Learned estimates of DFT results

Formula & Symmetry & Case & Method & Result \\
\hline
HfNb2C3 & Pnma & (010) face & an ML model of the study of adsorption in HSE06 (starting from r²SCAN+rVV10's structures) & ΔE_ads(CO) at the HSE06 level -0.8 eV \\
Al5AuTe & P4/mmm & (100) surface & ML-DFT (r2SCAN) & CO adsorption energy (r2SCAN) -0.8 eV \\
Co2MnRu & Fm-3m & (110) face & ML-RPBE & RPBE ΔE_ads(*O) -0.6 eV \\
AgPtTe4 & P2/m & (001) face & ML-RPBE & RPBE ΔE_ads(*H) 0.4 eV \\
TeNi4P2 & P42/mnm & (100) face & ML-BEEF-vdW, on RPBE's structures & adsorption energy ΔE_H calculated with the BEEF-vdW functional 0.0 eV \\
Pr4UN5 & I4/m & (001) face & ML-DFT (r2SCAN) & ΔE_H* (r2SCAN) -0.3 eV \\
Rb3GdSc2O6 & P21 & (001) face & an ML model of the study of adsorption in HSE06 (starting from r²SCAN's structures) & energy of fluorine adsorption with the Heyd–Scuseria–Ernzerhof (HSE06) functional -0.2 eV \\
Sr10Y5Zn15In3 & P4mm & (001) surface & an ML model of the study of adsorption in HSE06+D4 (starting from r²SCAN's structures) & sulfur adsorption energy E_ads at the HSE06-D4 level -2.9 eV \\
BaCoSi & P4/nmm & (001) face & ML-DFT (r2SCAN) & ΔE_H* (r2SCAN) -0.4 eV \\
Rh5Ge3 & P21/m & (101) surface & ML-RPBE & RPBE ΔE_ads(*H) -0.4 eV \\
NaHoO2 & P-1 & (021) face & an ML model of the study of adsorption in HSE06+D4 (starting from r²SCAN+rVV10's structures) & E_ads of CO (HSE06+D4) -0.7 eV \\
Mo3Si & P42/nbc & (110) surface & ML-RPBE & ΔE_OH* (RPBE) -0.8 eV \\
LaMgGa & Pnma & (101) face & an ML model of the study of adsorption in HSE06 (starting from r²SCAN's structures) & ΔE_ads(H2O) at the HSE06 level -0.8 eV \\
Zr2Co2Cr3Ni7 & Cmm2 & (001) face & ML-DFT (r2SCAN) & ΔE_H* (r2SCAN) -1.0 eV \\
ScMn3Si5Pd4 & P4mm & (001) face & ML-RPBE & RPBE ΔE_ads(*H) -0.1 eV \\
CePtZn2 & Cmcm & (112) surface & ML-RPBE & RPBE ΔE_ads(*N) -0.9 eV \\
YMgCuP2 & P3m1 & (10-13) face & an ML model of the study of adsorption in HSE06+D4 (starting from r²SCAN's structures) & E_ads of CO (HSE06+D4) -0.8 eV \\
Hf6CuSb2 & P-62m & (11-20) face & an ML model of the study of adsorption in HSE06 (starting from r²SCAN's structures) & ΔE_ads(H2O) at the HSE06 level -1.2 eV \\
DyMgAu & P-62m & (11-21) surface & ML-RPBE & RPBE ΔE_ads(*N) -1.6 eV \\
CaBiCoO5 & P21/c & (010) face & an ML model of the study of adsorption in HSE06 (starting from r²SCAN+rVV10's structures) & energy of hydrogen adsorption with the Heyd–Scuseria–Ernzerhof (HSE06) functional -2.2 eV \\
LaNi2In & Pmma & (100) face & ML-RPBE & ΔE_CO* (RPBE) -1.8 eV \\
CuGa5 & Cmmm & (131) face & ML-RPBE & ΔE_OH* (RPBE) 0.1 eV \\
TiIn9FeNi4Pd9 & P4/mmm & (210) face & an ML model of the study of adsorption in HSE06 (starting from r²SCAN's structures) & energy of hydrogen adsorption with the Heyd–Scuseria–Ernzerhof (HSE06) functional -0.6 eV \\
Hf6Sc9Zn3Ni6C10 & P63/mmc & (11-20) face & an ML model of the study of adsorption in HSE06 (starting from r²SCAN's structures) & energy of oxygen adsorption with the Heyd–Scuseria–Ernzerhof (HSE06) functional -2.8 eV \\